Estimates from a network trained on simulations for known or invented materials (not calculations):

Crystal & Symmetry & System & Functional & Remark & Result \\
\hline
Sc₃Sb₄ & No. 129 & - & ML-LDA & - & shear modulus 33.8 GPa \\
CsLi(BF₄)₂ & No. 166 & - & ML-r2SCAN & - & estimated band gap 7.71 eV \\
amorphous Al58Mg32Ta10 oxide & - & - & ML-r2SCAN with HSE06's shift & a learned potential made the glass; this method failed a lab check & estimated Tauc gap 5.36 eV \\
Al₂Pd₃Mg & No. 121 & - & ML-r2SCAN & - & shear modulus 45.4 GPa \\
P4/mmm TaRu(111) on Cc Ga2S3(010) & - & - & ML-r2SCAN+rVV10 with HSE06 band edges & this method failed a lab check & electron barrier 1.23 eV \\
amorphous Ge53Ta47 oxide & - & - & ML-r2SCAN+rVV10 & a learned potential made the glass & Young's modulus 71 GPa \\
Ir (001) bonded to BaO (001) (rock salt type) & - & - & ML-r2SCAN+rVV10 with HSE06 band edges & - & electron barrier 1.61 eV \\
PbTi₄(VO₄)₆ & No. 148 & - & ML-r2SCAN & - & hole mass 7.5 m_e \\
AlZnAuO₄ & No. 1 & vacancy-mediated zinc self-diffusion, ion charge: 2, path: the easiest & ML-HSE06 on a learned potential's paths & - & migration barrier 1.05 eV \\
Hf & No. 139 & dilute Ge impurity & ML-r2SCAN & - & heat of solution from its element -0.70 eV \\
amorphous lanthanum aluminum silicon oxide (Al/(La+Al+Si) = 0.34, Si/(La+Al+Si) = 0.09) & - & - & ML-HSE06 & a learned potential made the glass & estimated gap with tail states 5.19 eV \\
Im-3m W(100) on P-3m1 ZrSe2(0001) & - & - & ML-r2SCAN+rVV10 & this method failed a lab check & work of separation 1.93 J/m² \\
Li3BiS3 & R-3 & - & ML-HSE06 & - & estimated band gap 3.07 eV \\
Pb3(BO3)2 & Cc & (010) surface, from the bulk band edges & ML-r2SCAN & - & ionization potential 5.60 eV \\
Li₂O (111) with a TaNi₃ (100) overlayer & - & - & ML-r2SCAN+rVV10 & this method failed a lab check & work of separation 0.99 J/m² \\
CaB12C2 & Imma & (001) surface & ML-PBEsol & - & surface energy 2.81 J/m2 \\
MgSrNi₂O₄(011̄2) & No. 164 & - & ML-r2SCAN+U & - & ionization potential 3.86 eV \\
junction between LaGaₓLu₁₋ₓO₃ (x = 0.75) and KₓAg₁₋ₓTaO₃ (x = 0.5) (substrate: SrTiO₃(001)) & - & - & an ML model of a dielectric-dependent hybrid with spin–orbit coupling & this method failed a lab check & hole barrier from the first layer into the second -0.08 eV \\
amorphous silicon boron magnesium oxide (B/(Si+B+Mg) = 0.37, Mg/(Si+B+Mg) = 0.17) & - & - & ML-r2SCAN+rVV10 & a learned potential made the glass & density 2.24 g/cm³ \\
HfTa₄As₄ & No. 87 & - & ML-r2SCAN & - & shear modulus 76 GPa \\
amorphous Ge13Sb6S70Te11 & - & - & ML-r2SCAN+rVV10 & a learned potential made the glass & density 3.11 g/cm³ \\
CaF₂ (110) covered by CsCl (110) & - & - & ML-r2SCAN+rVV10 with HSE06 band edges & - & valence offset (film less substrate) 2.25 eV \\
SrFeSbO₆ & No. 149 & - & ML-r2SCAN & - & shear modulus 50 GPa \\
LiSrSbGeSe₄ & No. 82 & - & ML-r2SCAN+rVV10 & - & estimated band gap 0.89 eV \\
amorphous Ba68Sb19Zn7Ge6 oxide & - & - & ML-r2SCAN+rVV10 & a learned potential made the glass & density 5.53 g/cm³ \\
FeF₂ (001) with a SrTl (100) overlayer & - & - & ML-r2SCAN+rVV10 with HSE06 band edges & this method failed a lab check & electron barrier 1.48 eV \\
Nb (110) bonded to MgF₂ (110) (rutile type) & - & - & ML-r2SCAN+rVV10 & this method failed a lab check & work of separation 0.81 J/m² \\
Si/Si0.90625Ge0.09375 on Si0.28125Ge0.71875(110) & - & - & ML-HSE06 with spin–orbit coupling & this method failed a lab check & hole barrier from the first layer into the second -0.05 eV \\
Mg₂Mn₃Ga & No. 166 & - & ML-r2SCAN & - & shear modulus 51 GPa \\
GaCu₄Cd & No. 216 & - & ML-r2SCAN & - & bulk modulus 124 GPa \\
C₈H₁₄CdO₁₂ & No. 2 & - & ML-r2SCAN+U & without LO-TO splitting & highest zone-center phonon 3515 cm-1 \\
W₃Ta electrode on a-SiO₂ & - & - & ML-r2SCAN & a learned potential made the glass; this method failed a lab check & effective work function 4.11 eV \\